Estimated by a model fitted to DFT

compound, space group, system, functional, remark, result
silicon (Si), -, pair made of a substitutional Pd impurity and Mn in an interstitial position, ML-estimated HSE, shallow levels aren't counted, (0/−) CTL above the VBM 0.99 eV
cubic BAs, F-43m, Ga on B's site next to Mg on B's site, ML-estimated HSE, -, pairing energy for Ga_B⁰ + Mg_B⁻ ⇌ (Ga_B–Mg_B)⁻ (energy cost of separating the pair) -0.11 eV